Machine-learning estimates, not calculations

compound & space group & case & functional & remark & result \\
\hline
monoclinic HfO₂ & P2₁/c & niobium-titanium pair (Nb_Hf–Ti_Hf) & ML-estimated HSE06 & shallow levels aren't counted & (-2/-3) thermodynamic transition level above the valence band edge 5.49 eV \\
4H-SiC & P6₃mc & gold-nitrogen pair (Au_Si–Nᵢ) & surrogate HSE06 & - & pairing energy ((Au_Si–Nᵢ)⁻² formed from Au_Si⁻² + Nᵢ⁰, isolated defects minus complex) 1.23 eV \\